Estimated by a model fitted to DFT

## beryllium(10-10) [P6_3/mmc]/Hf2N2S(01-11) [P-3m1]
ML-predicted r2SCAN+rVV10 results
remark: this method failed a lab check: work of separation
work of separation: 1.48 J/m²

## Fm-3m VN(100) on Pm-3m LaMg(100)
ML-predicted r2SCAN+rVV10 results
work of separation: 1.99 J/m²

## SiC2N4(100) [Pn-3m]/silver indium telluride (001) [I-42d]
ML-predicted r2SCAN+rVV10 results
work of separation: 1.55 J/m²

## Pnma SrRuO3(010) on Fm-3m Cu(110)
ML-predicted r2SCAN+rVV10 results
work of separation: 2.3 J/m²

## platinum manganese (110) [P4/mmm]/zinc tungstate (110) [P2/c]
ML-predicted r2SCAN+rVV10 results
remark: this method failed a lab check: work of separation
work of separation: 1.55 J/m²

## Pnnm PtGe2(110) on Pnma BaH2(100)
ML-predicted r2SCAN+rVV10 results
remark: this method failed a lab check: work of separation
work of separation: 1.02 J/m²

## P63/mmc NiSb(10-10) on I4/mcm Mo5Si3(100)
ML-predicted r2SCAN+rVV10 results
work of separation: 2.55 J/m²

## indium bismuthide (102) [P4/nmm]/nickel monoaluminide (110) [Pm-3m]
ML-predicted r2SCAN+rVV10 results
work of separation: 1.39 J/m²

## bismuth oxyselenide (101) [I4/mmm]/zinc germanium phosphide (110) [I-42d]
ML-predicted r2SCAN+rVV10 results
work of separation: 0.47 J/m²

## P42/nmc Nb4O5(101) on P4/mmm FePt(001)
ML-predicted r2SCAN+rVV10 results
work of separation: 2.68 J/m²

## P6/mmm YbSi2(11-21) on P63/mmc Ti(10-10)
ML-predicted r2SCAN+rVV10 results
work of separation: 3.9 J/m²

## carbon(0001) [P6_3/mmc]/zinc oxide (10-10) [P6_3mc]
ML-predicted r2SCAN+rVV10 results
remark: this method failed a lab check: work of separation
work of separation: 0.38 J/m²

## Pd3Sn(111) [Pm-3m]/ZrIr3(111) [Pm-3m]
ML-predicted r2SCAN+rVV10 results
work of separation: 4.21 J/m²

## P42/n Nb3Si(100) on Fm-3m ZrB12(100)
ML-predicted r2SCAN+rVV10 results
work of separation: 4.35 J/m²

## hafnium(10-10) [P6_3/mmc]/zirconium digermanide (021) [Cmcm]
ML-predicted r2SCAN+rVV10 results
work of separation: 3.3 J/m²

## interface between lead(001) and sodium tantalate (001)
ML-predicted r2SCAN+rVV10 results
remark: this method failed a lab check: a work of adhesion's change between two substrates
work of separation: 0.37 J/m²

## tantalum digermanide (10-10) [P6_222]/magnesium germanium nitride (100) [Pna2_1]
ML-predicted r2SCAN+rVV10 results
remark: this method failed a lab check: work of separation
work of separation: 2.6 J/m²

## Ti3Se4(10-10) [P6_3/m]/titanium disilicide (111) [Fddd]
ML-predicted r2SCAN+rVV10 results
work of separation: 1.52 J/m²

## P63/mmc Cr2AlC(10-10) on P-3m1 SrZn2As2(10-11)
ML-predicted r2SCAN+rVV10 results
remark: this method failed a lab check: work of separation
work of separation: 0.97 J/m²

## platinum digermanide (010) [Pnnm]/platinum monogermanide (011) [Pnma]
ML-predicted r2SCAN+rVV10 results
work of separation: 2.14 J/m²

## P63/mmc Ti(0001) on I4/mcm CuAl2(101)
ML-predicted r2SCAN+rVV10 results
work of separation: 3.58 J/m²

## V3Ge(111) [Pm-3n]/Ti3B4(001) [Immm]
ML-predicted r2SCAN+rVV10 results
work of separation: 4.31 J/m²

## F-43m CdSe(100) on F-43m NbRuSb(100)
ML-predicted r2SCAN+rVV10 results
work of separation: 1.68 J/m²

## silver(100) [Fm-3m]/silicon diselenide (110) [Ibam]
ML-predicted r2SCAN+rVV10 results
remark: this method failed a lab check: work of separation
work of separation: 0.43 J/m²